Machine-learning estimates, not calculations

surrogate r2SCAN+rVV10 run on ZrO2(110) [Fm-3m] covered by Pd2Si(10-10) [P-62m] (remark: this method failed a lab check: work of separation) finished: work of separation = 1.6 J/m²
surrogate r2SCAN+rVV10 run on BaHCl(001) [P4/nmm] covered by OsSb2(110) [Pnnm] finished: work of separation = 0.3 J/m²
surrogate r2SCAN+rVV10 run on WSi2(110) [I4/mmm] covered by Pd3Sn(110) [Pm-3m] finished: work of separation = 3.7 J/m²
surrogate r2SCAN+rVV10 run on Pnnm RuSb2(101) on Fm-3m Li3Sb(100) finished: work of separation = 1.5 J/m²